Machine-learning estimates, not calculations

Formula & Method & Remark & Separation work [J/m2] \\
\hline
V-terminated V$_3$Si(001) (A15 structure) with a Ca(111) overlayer & ML-r2SCAN+rVV10 & this method has passed no lab check, and failed one on pairs that react & 2.12 \\